Estimated by a model fitted to DFT

ML-predicted HSE06 hybrid DFT gives substitutional Mg on the Y site complexed with H in an interstitial position in cubic Y2O3 in Ia-3, no. 206 a pair binding energy (positive if bound) for neutral defects of 4.93 eV.